Calculated results with some random noise added

At the approximate HSE06 level, a single Cl atom replacing O paired with the O_i defect at nearest-neighbour distance in α-Al2O3 (remark: Cl_O–O_i(+5) can rearrange into a lower defect; Cl_O–O_i(+5) has rearranged away from the named sites; Cl_O–O_i(+5) may not be converged) shows a +5/+2 level, VBM-referenced of -0.3 eV.
According to approximate HSE06, one Si atom in place of a host B atom next to substitutional Si on the B site in h-BN (P63/mmc) (remark: Si_B–Si_B(-2) has rearranged away from the named sites) has a transition level above valence band (0/-2) of 4.52 eV.
At the approximate HSE06 level, a single Si atom replacing Ga and the O-on-As substitution side by side in zinc-blende GaAs (F-43m) (remark: O_As–Si_Ga(-2) has rearranged away from the named sites) shows a 0/-2 charge-state transition energy above the VBM of 1.4 eV.
At the approximate HSE06 level, N on the O sublattice directly beside substitutional Cl on the O site in monoclinic ZrO2 (P21/c) (remark: the host may rearrange around Cl_O–N_O(+2)) shows a transition level above valence band (+3/+2) of 1.95 eV.
At the approximate HSE06 level, N on the O sublattice adjacent to Ga substituting for In in bixbyite In2O3 shows a +3/+2 thermodynamic level (from VBM) of 1.27 eV.
At the approximate HSE06 level, a complex of an Au_Si substitution and an In atom occupying a Si site in Si-I shows a ε(0/-1) above the valence band maximum of 0.48 eV.
According to approximate HSE06, a single Si atom replacing Hf and Si substituting for Hf on neighbouring sites in m-HfO2 has an energy of the 0/-2 transition above the valence band top of 5.25 eV.
At the approximate HSE06 level, Ge occupying one Ga site immediately neighbouring a single F atom replacing O in beta-Ga2O3 shows a transition level for +2/0 relative to the VBM of 3.87 eV.
According to approximate HSE06, Ti on Si's site in 4H-SiC has a ε(0/-1) − E_V of 2.59 eV.
At the approximate HSE06 level, substitutional W on the Hf sublattice paired with a missing O atom in Hf0.5Zr0.5O2 in hafnia's polar orthorhombic form, with Hf and Zr in alternate (001) planes (remark: some electrons of W_Hf–v_O(-3) may be the host's own; some electrons of W_Hf–v_O(-4) may be the host's own) shows a position of the -3/-4 level above the VBM of 5.05 eV.
According to approximate HSE06, S on N's site next to Zr on Al's site in wurtzite AlN has a ε(0/-1) referenced to the valence band edge of 5.48 eV.
At the approximate HSE06 level, a vacancy on the In site beside S at a P site in zinc-blende InP (F-43m) (remark: S_P–v_In can rearrange into a lower defect) shows a -1/-2 ionization level above the VBM of 0.63 eV.
At the approximate HSE06 level, a complex of As at a N site and B on the Ga site in wurtzite GaN (remark: As_N–B_Ga(+4) may not be converged) shows a transition level above valence band (+4/+2) of -0.14 eV.